ML-r2SCAN+U predicts that a (100)-oriented surface of Mo2SrO4 [#141] (from the bulk band edges) has an IP of 3.8 eV.

ML-HSE06 predicts that the (10-11) surface of Li2AsF6 [P-31m] (from the bulk band edges) has an IP of 8.1 eV.

ML-r²SCAN predicts that a (100)-oriented surface of Cs3Sr3TeAuF8 [#129] (from the bulk band edges) has an IP of 2.9 eV.

ML-HSE06 predicts that a (110)-oriented surface of SnIn4Se4 [#82] (from the bulk band edges) has an IP of 5.6 eV.

ML-r2SCAN+rVV10 predicts that the (100) surface of SrMgZnAs2 [Cmc21] (from the bulk band edges) has an IP of 4.2 eV.

ML-r2SCAN+rVV10 predicts that the (110) surface of Y5Al3Se12 [Ia-3d] (from the bulk band edges) has an IP of 6.3 eV.

ML-r²SCAN predicts that a (311)-oriented surface of MgDy2O4 [#12] (from the bulk band edges) (remark: 4f levels left out) has an IP of 5.8 eV.

ML-HSE06 gives a (100)-oriented surface of VP2O7 [#19] (from the bulk band edges) an IP of 9.7 eV.